Estimates, from a fitted model

# ML-estimated electron effective mass [m_e]; ML-estimated Debye temperature [K]; ML-estimated static dielectric constant; ML-estimated band gap [electronvolts]; ML-estimated linear thermal expansion coefficient [10⁻⁶/K]
AsRhS | 1.17, 430, 20, 1.32, 7.6
Ba$_5$Cl$_6$GeO$_4$ | 0.62, 230, 9, 4.73, 19
AgBiMo$_2$O$_8$ | 2.17, 288, 28, 2.56, 12
Al$_2$Fe$_{2.81}$Si$_3$Co$_{0.19}$ | 2.12, 637, 42, 0.25, 11
P$_4$S$_{25}$Sm$_6$Sr$_6$ | 0.85, 277, 13, 2.92, 14
InP$_{0.7}$Sb$_{0.3}$ | 0.0468, 261, 14, 0.82, 5.0
As$_2$BaGe (No. 122) | 0.284, 216, 18, 0.85, 12
Ca$_{1.3485}$Cd$_{0.1015}$In$_{1.1}$Sn$_{0.45}$O$_4$ | 0.341, 456, 16, 4.15, 11